Machine-learning estimates, not calculations

- hexagonal AuSn(10-10) grown on TiSi2(010) [Cmcm]: ML-estimated r2SCAN+rVV10 ideal work of separation 2.07 J/m^2
- tetragonal Pt3Ge(101) grown on rhombohedral SrCN2(01-12): ML-estimated r2SCAN+rVV10 (remark: this method failed a lab check: work of separation) ideal work of separation 0.9 J/m^2
- hexagonal Pd2Si(11-21) grown on cubic Laves phase YPt2(111): ML-estimated r2SCAN+rVV10 ideal work of separation 3.25 J/m^2
- I41md NbP(001) on Fm-3m Th(100): ML-estimated r2SCAN+rVV10 ideal work of separation 3.31 J/m^2
- Cmcm YGe3(010) on I41/amd Sn(110): ML-estimated r2SCAN+rVV10 ideal work of separation 1.74 J/m^2
- P42/mnm SnO2(100) on I41/amd ThSiO4(100): ML-estimated r2SCAN+rVV10 ideal work of separation 1.02 J/m^2
- Pd(111) on top of Ni2Si(210): ML-estimated r2SCAN+rVV10 (remark: this method has passed no lab check, and failed one on pairs that react) ideal work of separation 4.04 J/m^2
- chalcopyrite MgGeP2(001) grown on trigonal CaI2(0001): ML-estimated r2SCAN+rVV10 ideal work of separation 0.19 J/m^2
- tetragonal Sr4P2O(110) grown on rhombohedral RbHoS2(0001): ML-estimated r2SCAN+rVV10 ideal work of separation 0.81 J/m^2
- ZrSi2-type HfGe2(001) grown on hexagonal Cr2AlC(0001): ML-estimated r2SCAN+rVV10 ideal work of separation 4.14 J/m^2
- tetragonal AlGaAs2(100) [zincblende (110)] grown on tetragonal BaMoO4(001): ML-estimated r2SCAN+rVV10 ideal work of separation 0.86 J/m^2
- P-6m2 MoP(10-11) on Fddd InOF(101): ML-estimated r2SCAN+rVV10 (remark: this method failed a lab check: work of separation) ideal work of separation 1.63 J/m^2
- monoclinic SrNb2O6(010) grown on PbFCl-type CaHBr(001): ML-estimated r2SCAN+rVV10 ideal work of separation 0.4 J/m^2
- bcc Na(110) grown on cubic AcH2(111): ML-estimated r2SCAN+rVV10 ideal work of separation 0.6 J/m^2
- B2 TiRe(100) grown on λ-LaBO3(101): ML-estimated r2SCAN+rVV10 (remark: this method failed a lab check: work of separation) ideal work of separation 1.36 J/m^2
- tetragonal TiSb2(110) grown on fcc Cu(100): ML-estimated r2SCAN+rVV10 ideal work of separation 2.23 J/m^2
- monoclinic ZrTe3(001) grown on trigonal GeO2(10-10): ML-estimated r2SCAN+rVV10 (remark: this method failed a lab check: work of separation) ideal work of separation 0.53 J/m^2
- cubic NaCl(100) grown on monoclinic Y2S3(10-1): ML-estimated r2SCAN+rVV10 ideal work of separation 0.4 J/m^2
- tetragonal ZnGa2S4(100) grown on monoclinic ZrS3(001): ML-estimated r2SCAN+rVV10 ideal work of separation 0.16 J/m^2
- R-3m KPrS2(0001) on P4mm BaTiO3(110): ML-estimated r2SCAN+rVV10 ideal work of separation 0.41 J/m^2
- tetragonal Sr4P2O(001) grown on half-Heusler YPtSb(100): ML-estimated r2SCAN+rVV10 ideal work of separation 1.41 J/m^2
- orthorhombic CaSc2O4(001) grown on SiC(100) [F-43m]: ML-estimated r2SCAN+rVV10 ideal work of separation 2.06 J/m^2
- Im-3m Na(110) on Pnma BaCeO3(001): ML-estimated r2SCAN+rVV10 (remark: this method failed a lab check: work of separation) ideal work of separation 0.68 J/m^2
- rhombohedral MoS2(0001) grown on cubic CaF2(111): ML-estimated r2SCAN+rVV10 ideal work of separation 0.28 J/m^2
- I4/mcm Ta2B(001) on Pm-3m ThRh3(100): ML-estimated r2SCAN+rVV10 ideal work of separation 6.48 J/m^2
- ZrSi2-type HfGe2(010) grown on trigonal Ho2O2Se(01-11): ML-estimated r2SCAN+rVV10 (remark: this method failed a lab check: work of separation) ideal work of separation 1.58 J/m^2
- I4/mcm CuAl2(101) on C2/m Nb6C5(021): ML-estimated r2SCAN+rVV10 ideal work of separation 3.15 J/m^2
- Cmcm YGe3(010) on Fd-3m ZrMo2(111): ML-estimated r2SCAN+rVV10 ideal work of separation 4.41 J/m^2
- orthorhombic ZrSi(001) grown on rhombohedral InSe(0001): ML-estimated r2SCAN+rVV10 (remark: this method failed a lab check: work of separation) ideal work of separation 0.79 J/m^2
- TiN(001) on top of MgCO3(10−14): ML-estimated r2SCAN+rVV10 (remark: this method failed a lab check: a work of adhesion's change between two substrates) ideal work of separation 0.63 J/m^2
- cubic ThN(111) grown on cubic InSb(110): ML-estimated r2SCAN+rVV10 (remark: this method failed a lab check: work of separation) ideal work of separation 2.02 J/m^2
- trigonal Ti3O(0001) grown on rock-salt InTe(111): ML-estimated r2SCAN+rVV10 ideal work of separation 2.56 J/m^2